Approximate values from a learned model (not simulated directly):

compound & symmetry & system & method & remark & result \\
\hline
La2 Nb2 O12 Ra2 Ti1 & R-3, #148 & (0001) face & ML-DFT-r2SCAN & - & VBM depth below vacuum 4.42 eV \\
diamond(001) covered by niobium monosulfide & - & - & ML-r2SCAN with HSE06 band edges & this method failed a lab check & n-type barrier height 3.87 eV \\
intermetallic Ta3Mo2Bi2 & P4/mmm, #123 & (001) face & ML-DFT-r2SCAN & - & meta-GGA (r2SCAN) adsorption energy for *H 0.53 eV \\
CaGa4O7(100)/RbHoO2(0001) stack & - & - & ML-r2SCAN+rVV10 & this method failed a lab check & work of interfacial separation 0.52 J/m² \\
Ru in Al at 700 K & - & - & ML-DFT-r2SCAN & - & ΔG_seg at grain boundaries -0.48 eV \\
CaY2Se4 & P2/m & (111) surface & ML-DFT-r2SCAN & - & VBM depth below vacuum 5.45 eV \\
ScAs3Se6 & R3 & Sc vacancy & ML-r2SCAN with HSE06 band edges & further charges may be stable & acceptor ionization energy (0/−1) 0.21 eV \\
NaPr(SeO4)2 & P-1 & (010) surface & ML-DFT-r2SCAN & 4f levels left out & VBM depth below vacuum 7.96 eV \\